Values estimated by a neural network for known or invented materials:

1. La(001) on CaMoO4(001) (scheelite structure): ML-r2SCAN+rVV10 with HSE06 band edges n-type Schottky barrier height 0.42 eV